crystal & symmetry & functional & total infrared intensity [km/mol] \\
\hline
Ba2 Cl10 Mg3 & C2/m & ML-DFT (r2SCAN) & 3257 \\
Ag1 Al1 S5 Sc2 & Cmc2$_1$ & ML-DFT (r2SCAN) & 5496 \\
Ba1 Mg1 P2 Sr1 & Cmc2$_1$ & ML-r²SCAN+rVV10 and r²SCAN & 2448 \\
B2 Mg1 S4 & P2$_1$/c & ML-DFT (r2SCAN) & 3299 \\
Ag2 La1 S4 Sc1 & Pmn2$_1$ & ML-DFT (r2SCAN) & 3345 \\
strontium tetraphosphate (Sr$_3$P$_4$O$_{13}$) & P$\bar{1}$ & ML-DFT (r2SCAN) & 12726 \\
Ca1 Ce2 O4 & Pnma & ML-r²SCAN+U and HSE06 & 6450 \\
Gd2HfZrTa2O12 & P-31c & ML-DFT (r2SCAN) & 20667 \\